Within ML-r²SCAN, MgAl6InPd8 [P31m, #157] is found to have an elastic modulus c33 of 215 GPa.